Estimates, from a fitted model

For each compound: ML-estimated Debye characteristic temperature [K]; ML-estimated melting point [K]
PtSrSb2 (Pnma, No. 62) = 222, 1400
Ni6Cr6C = 481, 1500
PtBi3 = 138, 810
B0.67Sc0.33MnSi (Pnma, No. 62) = 663, 1700
Sr2Mn2CuP2O2 = 314, 1600
Cs3Zr3Se11 = 164, 1200
VPd2S2 = 253, 1200
Rh4Li15 = 300, 700